Machine-learning estimates, not calculations

Q: What does surrogate r2SCAN+rVV10 give for the interface between Ir (111) and MoN (10−11) (remark: this method has passed no lab check, and failed one on pairs that react)?
A: The work of separation is 4.12 J/m².

Task: estimate the surrogate r2SCAN+rVV10 result for Pmmn RuB2(100) on R-3m GaGeTe(0001) (remark: this method failed a lab check: work of separation).
Answer: work of separation 0.66 J/m²

Task: estimate the surrogate r2SCAN+rVV10 result for I4/mcm Fe2B(101) on P4mm BaTiO3(110) (remark: this method failed a lab check: work of separation).
Answer: work of separation 1.25 J/m²

Q: What does surrogate r2SCAN+rVV10 give for the Na (110) [Im-3m]/Zr3Al3C5 (0001) [P63/mmc] interface?
A: The work of separation is 1.23 J/m².

Task: estimate the surrogate r2SCAN+rVV10 result for P4/mbm Nb3Si2(100) on Fddd TiSi2(010).
Answer: work of separation 3.57 J/m²

Q: What does surrogate r2SCAN+rVV10 give for the PtAs2 (110) [Pa-3]/BaBiO3 (10-1) [C2/m] interface?
A: The work of separation is 1.55 J/m².

Q: What does surrogate r2SCAN+rVV10 give for the CdSe (110) [F-43m]/CuAlS2 (110) [I-42d] interface?
A: The work of separation is 0.53 J/m².

Q: What does surrogate r2SCAN+rVV10 give for the NbSb2 (10-1) [C2/m]/Pd2B (110) [Pnnm] interface?
A: The work of separation is 1.67 J/m².

Q: What does surrogate r2SCAN+rVV10 give for the interface between Al (111) and Sr-terminated SrMoO3 (001) (remark: this method has passed no lab check, and failed one on pairs that react)?
A: The work of separation is 1.03 J/m².

Q: What does surrogate r2SCAN+rVV10 give for Pm-3m Ni3Si(100) on I4/mcm Ir3Si(001)?
A: The work of separation is 5.63 J/m².

Q: What does surrogate r2SCAN+rVV10 give for Pm-3m Sc3InN(110) on C2/m TiO(001)?
A: The work of separation is 2.38 J/m².

Q: What does surrogate r2SCAN+rVV10 give for the TaC (100) [Fm-3m]/MgCu2 (100) [Fd-3m] interface?
A: The work of separation is 2.24 J/m².